Estimates for ideal, clean interfaces

Task: estimate the ML-r2SCAN+rVV10 result for hexagonal Pt₂B(0001) on D03 LaMg₃(110).
Answer: interface separation energy 3.83 J/m^2

Q: What does ML-r2SCAN+rVV10 give for P63/mmc Cd(0001) on R-3 SbI3(0001) (remark: this method failed a lab check: work of separation)?
A: The interface separation energy is 0.35 J/m^2.